Task: estimate the ML-r2SCAN result for LiNi15Th16In32 [I-4].
Answer: cohesive energy 4.33 eV/atom

Q: What does ML-r2SCAN+rVV10 give for La4SbTe2Se [P2/m]?
A: The cohesive energy is 5.33 eV/atom.

Task: estimate the ML-r2SCAN+rVV10 result for C11H14O3S2 [P21].
Answer: cohesive energy 4.62 eV/atom

Task: estimate the ML-r2SCAN result for MnCo2Ge3C3 [P-4m2].
Answer: cohesive energy 4.98 eV/atom

Q: What does ML-r2SCAN give for Yb9TiSn2O2 [C2/m]?
A: The cohesive energy is 3.90 eV/atom.

Q: What does ML-r2SCAN give for CsSn3Bi3HO16 [R-3m]?
A: The cohesive energy is 3.95 eV/atom.

Q: What does ML-r2SCAN give for Gd3Ti6InNi5Pd2 [P-1]?
A: The cohesive energy is 4.78 eV/atom.

Q: What does ML-r2SCAN give for Lu5Zr2TaN8 [C2/m]?
A: The cohesive energy is 6.90 eV/atom.

Q: What does ML-r2SCAN give for La3Rh4Sn2 [Ibam]?
A: The cohesive energy is 5.27 eV/atom.

Q: What does ML-r2SCAN give for Rh2ZrGa [C2/c]?
A: The cohesive energy is 5.76 eV/atom.

Task: estimate the ML-r2SCAN+rVV10 result for UBr3O [C2/m].
Answer: cohesive energy 4.61 eV/atom

Task: estimate the ML-r2SCAN result for Pd5Zn2Al [Pbam].
Answer: cohesive energy 4.05 eV/atom

Task: estimate the ML-r2SCAN result for Sr3Au4Fe2 [Immm].
Answer: cohesive energy 3.62 eV/atom

Task: estimate the ML-r2SCAN+rVV10 result for Nb2Cr3Si [P63/mmc].
Answer: cohesive energy 5.20 eV/atom

Task: estimate the ML-r2SCAN result for WCo2MgC [P4/mmm].
Answer: cohesive energy 5.30 eV/atom

Q: What does ML-r2SCAN+rVV10 give for Cd2Se [P4/mmm]?
A: The cohesive energy is 2.08 eV/atom.